Surrogate-model predictions

tetragonal YSi2(001) deposited on tetragonal Rb2CaH4(001)
functional: surrogate r2SCAN+rVV10
remark: this method failed a lab check: work of separation
work of separation per unit area: 0.36 J/m2